Predictions of a model fitted to DFT (not first-principles results):

ML-r2SCAN+rVV10 run on B₂As (C2/m) (remark: without LO-TO splitting) finished: highest-frequency Γ mode without LO–TO splitting = 1094 cm-1
ML-r2SCANh run on SrB2Te4 (Pbcn) (remark: without LO-TO splitting) finished: highest-frequency Γ mode without LO–TO splitting = 759 cm-1
ML-r2SCAN+rVV10 run on ScTaCo2Bi2 (I-42d) (remark: without LO-TO splitting) finished: highest-frequency Γ mode without LO–TO splitting = 269 cm-1
ML-r2SCAN+U run on TiNiSeO₆ (P3̄1c) (remark: without LO-TO splitting) finished: highest-frequency Γ mode without LO–TO splitting = 739 cm-1
ML-DFT (r2SCAN) run on nickel diphosphide (Pnnm) (remark: without LO-TO splitting) finished: highest-frequency Γ mode without LO–TO splitting = 467 cm-1
ML-DFT (r2SCAN) run on AlTeO₄F (C2/c) (remark: without LO-TO splitting) finished: highest-frequency Γ mode without LO–TO splitting = 897 cm-1
ML-DFT (r2SCAN) run on zinc iodate (P2₁) (remark: without LO-TO splitting) finished: highest-frequency Γ mode without LO–TO splitting = 812 cm-1
ML-r2SCAN+rVV10 run on iridium(IV) fluoride (I4̄3m) (remark: without LO-TO splitting) finished: highest-frequency Γ mode without LO–TO splitting = 686 cm-1
ML-DFT (r2SCAN) run on AuHo₃O₆ (P3) (remark: without LO-TO splitting) finished: highest-frequency Γ mode without LO–TO splitting = 641 cm-1
ML-r2SCANh run on Al2Ga7Co7Cu16O32 (C2/m) (remark: without LO-TO splitting) finished: highest-frequency Γ mode without LO–TO splitting = 773 cm-1
ML-DFT (r2SCAN) run on silver metaniobate (R3c) (remark: without LO-TO splitting) finished: highest-frequency Γ mode without LO–TO splitting = 892 cm-1
ML-DFT (r2SCAN) run on TiCrZnS₄ (Imma) (remark: without LO-TO splitting) finished: highest-frequency Γ mode without LO–TO splitting = 392 cm-1
ML-r2SCAN+rVV10 run on CaCdSe₂ (P3m1) (remark: without LO-TO splitting) finished: highest-frequency Γ mode without LO–TO splitting = 229 cm-1
ML-r2SCAN+U run on NiZnSr₃O₆ (R3̄c) (remark: without LO-TO splitting) finished: highest-frequency Γ mode without LO–TO splitting = 607 cm-1
ML-DFT (r2SCAN) run on CaMgBe4O6 (Imm2) (remark: without LO-TO splitting) finished: highest-frequency Γ mode without LO–TO splitting = 951 cm-1
ML-DFT (r2SCAN) run on MoLi₆N₄ (P4₂/nmc) (remark: without LO-TO splitting) finished: highest-frequency Γ mode without LO–TO splitting = 874 cm-1